Learned estimates of DFT results for known or invented materials (not simulated directly):

* HfTi2GaC (space group #123), (103) facet: ML-r2SCAN E_surf 2.27 J/m²
* PdCoO2(01-12)/Ba2BiSbO6(10-14) interface: ML-r2SCAN+rVV10 with HSE06 band edges (remark: this method failed a lab check) electron injection barrier 1.24 eV
* YRhO3 (space group #148), (01-12) facet: an ML model of the study of adsorption in HSE06+D4 (starting from r2SCAN+rVV10's structures) energy of adsorption of CO from the D4-corrected HSE06 hybrid functional -2.21 eV
* β-Al0.25Ga1.75O3/β-Al0.75In0.5Ga0.75O3, (−201) orientation, at the in-plane lattice constant of β-Al1.25Ga0.75O3: an ML model of a dielectric-dependent hybrid + spin-orbit coupling (remark: this method failed a lab check) conduction band step from the first layer to the second layer -0.11 eV
* CaCu(OH)4·H2O (space group #13): ML-r2SCAN E_f -1.35 eV per atom
* BaNi2Cu (space group R3m): ML-r2SCAN bulk modulus B_0 68 GPa
* Hf2Ru3Cu3 (space group #160): ML-r2SCAN ħω_p 3.38 eV
* amorphous Si80Zr11B9 oxynitride with 8% N: ML-r2SCAN+rVV10 (remark: a learned potential made the glass) volumetric mass density 2.54 g/cm^3
* As in Al at 450 K: ML-r2SCAN grain boundary segregation free energy -0.50 eV
* amorphous Ga52Te48: an ML model of a learned potential volumetric mass density 5.03 g/cm^3
* SrBPO5 (space group P3121), (10-10) surface, from the bulk band edges: ML-r2SCAN ionization potential 7.65 eV
* Fm-3m TaN(100) on F-43m CdS(110), fit 3: ML-r2SCAN+rVV10 with HSE06 band edges (remark: this method failed a lab check) electron injection barrier 0.13 eV
* Ca5In2P6 (space group #55), (111) facet: ML-r2SCAN E_surf 0.82 J/m²
* In0.4375Al0.1875Ga0.375As0.625P0.375/In0.3125Al0.6875As0.3125P0.6875 on GaAs(110): ML-HSE06 + spin-orbit coupling (remark: this method failed a lab check) conduction band step from the first layer to the second layer 0.03 eV
* MnV7 (space group #225), interstitial vanadium diffusion, path: the easiest: ML-r2SCAN on a learned potential's paths migration barrier 0.17 eV
* La3TaO7 (space group P-1): ML-r2SCAN estimated band-gap energy 4.10 eV
* C6H18Cl4P2Ge (space group #14): ML-r2SCAN+rVV10 electron effective mass m* 1.94 m_0
* In0.5625Ga0.4375As/Al0.25Ga0.75As on InP(001): ML-HSE06 + spin-orbit coupling (remark: this method failed a lab check) valence band step from the second layer to the first layer -0.02 eV
* TaNiNb6 (space group #123), (112) facet: ML-r2SCAN work function φ 4.41 eV
* La3YMg2In4O14 (space group #8): ML-HSE06 estimated band-gap energy 3.94 eV
* Ac4C9 (space group #220), (211) facet: ML-r2SCAN ionization potential 2.91 eV
* Zr2Ni3Sn15 (space group #220): ML-r2SCAN shear modulus 25.8 GPa
* LiPd2ScSe2 (space group #122), (100) facet: ML-r2SCAN+rVV10 E_surf 0.88 J/m²
* MgBeTe2 (space group Pmn21): ML-r2SCAN+rVV10 hole mass 0.57 m_0